1. K₃Sr₉Li₄Mg₄P₅₆(211) surface (#2): ML-r2SCAN surface energy per unit area 0.51 J m-2
2. amorphous Hf88Al12 oxynitride with 7% N: ML-r2SCAN+rVV10 (remark: a learned potential made the glass) density ρ 9.07 g cm⁻³
3. amorphous Al51Si43Ta6 oxide: ML-r2SCAN (remark: a learned potential made the glass) static dielectric constant 6.25
4. Zr3B2 (P4/mbm), (201) surface: ML-PBEsol WF 3.74 eV